Estimates, from a fitted model

For each compound: ML-estimated formation enthalpy [eV/atom]; ML-estimated melting point [K]; ML-estimated bulk modulus [GPa]
PbCo3 is 0.16 1230 136
CrCaO2 is -2.66 2145 119
Zn3Sb6BiF39 is -2.38 644 25.0
Hg2Y3 is -0.50 1434 62
Co2.85Ni0.15O4 is -1.34 1763 215
AgAs3 is 0.03 837 53
CaKN (Pnma) is -0.50 1141 47.3
Cu2KO2 is -1.07 1239 56
HgIn2Rb2TeSe4 is -0.83 994 22.0
NbBaF7 is -3.64 888 41.0
ScS2 (P6/mmm) is -1.79 1581 73
NdCsH4 (P-6) is -0.51 974 21.7
In4Au is -0.13 491 53
P2Zn4O9 (P21) is -2.26 1389 73
CrCO3 (R-3c) is -1.88 1482 127
Ni3Si4 is -0.39 1352 162
AlY3RbK3F16 is -3.93 1111 48.8
Y4O3 (R-3m) is -2.72 2260 119
Cu2KO4 is -0.89 1028 52
Cu2Ce2Li2NaSb5 is -0.75 1218 48.5
Cr2CaTe4 is -0.76 1322 48.4
H3Cl is -0.16 110 3.85
FeSiHO4 is -2.17 1199 111
Tm5Ru2 is -0.41 1366 74
TmAs5 is -0.50 1113 62
Rb5Cr3O2 is -0.69 966 21.5
Ga3Al is -0.05 410 62
RbHCl2 is -1.54 467 13.6
SrI4 is -1.15 636 13.9
RuMn3K2I6Cl6 is -1.17 694 16.2
Bi2Sn2O5 is -1.45 1273 86
Al3Ti2 is -0.43 1727 109